{"formula": "P63/mmc Ti(10-10) on P-3m1 PtS2(0001)", "xc": "ML-r²SCAN+rVV10", "remark": "this method failed a lab check", "ideal work of separation (W_sep) [J m⁻²]": 3.54}
{"formula": "CrO2(101) on an Ir(111) substrate", "xc": "ML-r²SCAN+rVV10", "remark": "this method failed a lab check", "ideal work of separation (W_sep) [J m⁻²]": 2.62}